About these data: all values are estimated by a machine-learned model of the named method and are neither calculated nor measured. Some random noise has been added.

Within surrogate HSE06, the binding energy (positive if they attract) (between neutral defects) for Zn on Si's site next to interstitial Sc in zinc-blende SiGe (F-43m, an ordered alloy) comes to 2.4 eV.
The interstitial-to-cluster binding energy for a single Al interstitial bound to the vacancy-dopant cluster S2V in α-germanium (remark: all defects neutral), according to surrogate HSE06, is 4.12 eV.
Based on surrogate HSE06, the complex binding energy (> 0 is attractive) for neutral defects for substitutional indium complexed with substitutional tantalum in diamond-cubic germanium is estimated at about 0.9 eV.
Applied to S on Ge's site next to interstitial Hf in zinc-blende SiGe (F-43m, an ordered alloy), surrogate HSE06 gives the binding energy (positive if they attract) (between neutral defects) as 2.0 eV.
The surrogate HSE06 value of the binding energy of the complex (neutral defects, > 0 is attractive) for substitutional S next to substitutional Ag in diamond cubic Si (Fd-3m) is about 2.5 eV.
For the interstitial-to-cluster binding energy for interstitial Co trapped by the dopant-decorated vacancy Mg2V in diamond-cubic Ge (Fd-3m) (remark: all defects neutral), the surrogate HSE06 value is 1.6 eV.
For the binding energy of the complex (neutral pair from neutral constituents, energy released on pairing) of a substitutional Cl dopant adjacent to a substitutional Cd dopant in Si, surrogate HSE06 yields about 2.5 eV.
For the binding energy Eb (neutral pair from neutral constituents, positive if bound) of Ru in an interstitial position next to Ba substituting for Ge in zinc-blende Si0.5Ge0.5 (F-43m, atomically ordered alloy), surrogate HSE06 yields 2.9 eV.
System: α-Ge containing one Ru atom in an interstitial position attached to a vacancy with one Mg on neighbouring lattice sites; functional: surrogate HSE06; attachment energy (one extra neutral interstitial joining a neutral cluster, positive if bound): 2.73 eV.
Result for a defect pair of a substitutional silver atom and a substitutional lithium atom in diamond cubic elemental silicon (Fd-3m), surrogate HSE06 level, pair binding energy for neutral pair from neutral constituents (energy released on pairing): about 2.0 eV.
At the surrogate HSE06 level, the attachment energy (one extra neutral interstitial joining a neutral cluster, positive if bound) for the Cr_i defect added to the Al2V cluster in diamond-cubic Ge is 2.6 eV.
